Output of a DFT surrogate for materials that may not exist (not first-principles results).

ML-HSE06 hybrid DFT run on amorphous (SiO2)0.825(Al2O3)0.058(TiO2)0.116 (remark: a learned potential made the glass) finished: predicted band gap (tail states included) = 4.81 eV
ML-HSE06 hybrid DFT run on amorphous Ga6Si16Te56S22 (remark: a learned potential made the glass) finished: predicted electronic gap not counting tail states = 1.63 eV
ML-r2SCAN meta-GGA run on amorphous (MgO)0.6(SiO2)0.347(La2O3)0.053 (remark: a learned potential made the glass) finished: predicted band gap (tail states included) = 4.17 eV
ML-r2SCAN+D3 run on amorphous Ge11As25Se64 (remark: a learned potential made the glass) finished: predicted electronic gap not counting tail states = 1.78 eV
ML-HSE06 hybrid DFT run on amorphous (SiO2)0.637(La2O3)0.25(TiO2)0.112 (remark: a learned potential made the glass) finished: predicted band gap (tail states included) = 5.03 eV
ML-r2SCAN+D3 run on amorphous Ge18Si11S71 (remark: a learned potential made the glass) finished: predicted electronic gap not counting tail states = 2.52 eV
ML-r2SCAN+D3 run on amorphous Ge7Sb19Te74 (remark: a learned potential made the glass) finished: predicted electronic gap not counting tail states = 0.87 eV
ML-HSE06 hybrid DFT run on amorphous (Ga2O3)0.86(Al2O3)0.14 (remark: a learned potential made the glass) finished: predicted band gap (tail states included) = 4.19 eV
ML-r2SCAN meta-GGA run on amorphous Si0.62Sr0.22Mg0.16O0.879N0.494 (remark: a learned potential made the glass) finished: predicted band gap (tail states included) = 3.31 eV
ML-HSE06 hybrid DFT run on amorphous La53Si47 oxide (remark: a learned potential made the glass) finished: predicted band gap (tail states included) = 5.66 eV
ML-r2SCAN meta-GGA run on amorphous (SiO2)0.848(Sc2O3)0.087(SrO)0.065 (remark: a learned potential made the glass) finished: predicted band gap (tail states included) = 4.45 eV
ML-r2SCAN meta-GGA run on amorphous (Sc2O3)0.405(Al2O3)0.396(TiO2)0.162(SiO2)0.036 (remark: a learned potential made the glass) finished: predicted band gap (tail states included) = 3.43 eV
ML-r2SCAN+D3 run on amorphous Ge32Al18Se28Te22 (remark: a learned potential made the glass) finished: predicted electronic gap not counting tail states = 1.45 eV
ML-r2SCAN+D3 run on amorphous As50Sb9Se35S6 (remark: a learned potential made the glass) finished: predicted electronic gap not counting tail states = 1.51 eV
ML-r2SCAN meta-GGA run on amorphous (Al2O3)0.449(SiO2)0.425(La2O3)0.126 (remark: a learned potential made the glass) finished: predicted band gap (tail states included) = 4.27 eV
ML-r2SCAN meta-GGA run on amorphous Sr47Si46La7 oxynitride with 30% N (remark: a learned potential made the glass) finished: predicted band gap (tail states included) = 2.84 eV
ML-r2SCAN meta-GGA run on amorphous Sb84Ti16 oxide (remark: a learned potential made the glass) finished: predicted band gap (tail states included) = 2.50 eV
ML-HSE06 hybrid DFT run on amorphous Si0.76Sr0.13Ti0.11O1.407N0.309 (remark: a learned potential made the glass) finished: predicted band gap (tail states included) = 3.57 eV
ML-r2SCAN meta-GGA run on amorphous Ge0.88Mg0.07Sr0.05O1.511N0.246 (remark: a learned potential made the glass) finished: predicted band gap (tail states included) = 2.90 eV
ML-HSE06 hybrid DFT run on amorphous Si4As23Sb10S63 (remark: a learned potential made the glass) finished: predicted electronic gap not counting tail states = 2.65 eV
ML-r2SCAN meta-GGA run on amorphous Si0.64Ta0.23Y0.13O1.542N0.339 (remark: a learned potential made the glass) finished: predicted band gap (tail states included) = 3.00 eV
ML-r2SCAN meta-GGA run on amorphous Si0.64Sr0.24Al0.12O1.528N0.115 (remark: a learned potential made the glass) finished: predicted band gap (tail states included) = 3.88 eV
ML-HSE06 hybrid DFT run on amorphous Si0.66Sr0.25Y0.09O0.925N0.52 (remark: a learned potential made the glass) finished: predicted band gap (tail states included) = 4.28 eV
ML-r2SCAN+D3 run on amorphous As45Sb3Se34Te18 (remark: a learned potential made the glass) finished: predicted electronic gap not counting tail states = 1.35 eV